Estimated by a model fitted to DFT

Task: estimate the ML-estimated r2SCAN+rVV10 result for P4/nmm ZrS(001) on I-42d CuBS2(101) (remark: this method failed a lab check: work of separation).
Answer: work of separation per unit area 0.65 J/m2

Q: What does ML-estimated r2SCAN+rVV10 give for Ni$_{2}$Si(101) covered by WN(10$\bar{1}$2)?
A: The work of separation per unit area is 4.49 J/m2.